Within ML-r2SCAN with HSE06 band edges, Pb-site Er in P2PbS6Sn (space group P21) (remark: further charges may be stable; 4f levels left out) is found to have a (+/0) CTL above the VBM of 2.06 eV.
Hg-site Ca in mercury cadmium oxide HgCd2O3 (space group R-3m) was studied in ML-r2SCAN with HSE06 band edges (remark: further charges may be stable), where its (+/0) CTL above the VBM equals 0.33 eV.
Within ML-HSE, O vacancy in NaGaCo2B2O8 (space group R-3m) (remark: further charges may be stable) is found to have a (+/0) CTL above the VBM of 2.67 eV.
Au on Tl's site in YTl4SiAuSe2S4 (space group Cm) was studied in ML-r2SCAN+rVV10 with HSE06 band edges (remark: further charges may be stable), where its (+/0) CTL above the VBM equals 0.19 eV.
Interstitial Sr in SrMg4O5 (space group C2/m) was studied in ML-r2SCAN with HSE06 band edges (remark: further charges may be stable), where its (+/0) CTL above the VBM equals 5.09 eV.
Within ML-HSE, antisite Si on the S sublattice in BeK2S4Si (space group C2) (remark: further charges may be stable) is found to have a (+/0) CTL above the VBM of 1.76 eV.
Within ML-DD-RSH-CAM, an interstitial Li atom in barium divanadate (space group I-4) (remark: further charges may be stable) is found to have a (+/0) CTL above the VBM of 4.85 eV.
Cl on S's site in CdGaSbS (space group Pmn21) was studied in ML-r2SCAN+rVV10 with HSE06 band edges (remark: further charges may be stable), where its (+/0) CTL above the VBM equals 1.06 eV.